Estimates from a network trained on simulations for known or invented materials (not simulated directly).

1. WO3 (space group Cc), (13-1) surface: an ML model of the study of adsorption in HSE06+D4 (starting from r²SCAN+rVV10's structures) H adsorption energy (HSE06+D4) -0.6 eV
2. Au8OsMg6Sc3Ge9(100) (space group Imm2): an ML model of the study of adsorption in HSE06+D4 (starting from r²SCAN's structures) H2O adsorption energy (HSE06+D4) -0.9 eV
3. Sc4Si3(100) (space group I-43d): an ML model of the study of adsorption in HSE06 (starting from r²SCAN's structures) C adsorption energy (HSE06) 1.7 eV
4. SnPd2La(001) (space group Pnma): an ML model of the study of adsorption in HSE06 (starting from r²SCAN's structures) F adsorption energy (HSE06) -1.9 eV
5. YPd2Pr2(201) (space group P4/mbm): an ML model of the study of adsorption in HSE06 (starting from r²SCAN's structures) E_ads of NH3 (HSE06) -0.9 eV
6. Pt56Ag7Ca(331) (space group Fm-3m): ML-r²SCAN adsorption energy E_ads of F at the r2SCAN level -0.4 eV
7. AlMnTi2(112) (space group P4/mmm): an ML model of the study of adsorption in HSE06+D4 (starting from r²SCAN's structures) OH adsorption energy (HSE06+D4) -2.5 eV
8. SrCaAl2 (space group P63cm), (11-20) surface: ML-RPBE DFT (RPBE) adsorption energy for O* -2.3 eV
9. SnGe2Sb2PRu5(101) (space group I4/mmm): ML-RPBE DFT (RPBE) adsorption energy for H* -0.2 eV
10. MnTi3N4 (space group C2/m), (201) surface: an ML model of the study of adsorption in HSE06+D4 (starting from r²SCAN's structures) O adsorption energy (HSE06+D4) -0.2 eV
11. AlSi2AsTe6(3-1-21) (space group R3): an ML model of the study of adsorption in HSE06 (starting from r²SCAN's structures) H adsorption energy (HSE06) 0.1 eV
12. AlGe2(011) (space group P222): an ML model of the study of adsorption in HSE06+D4 (starting from r²SCAN's structures) CO adsorption energy (HSE06+D4) -0.7 eV